Cs2SnI5.41Br0.59 (Fm-3m, cubic) sample notes — ML-estimated band gap energy should be 1.3 eV.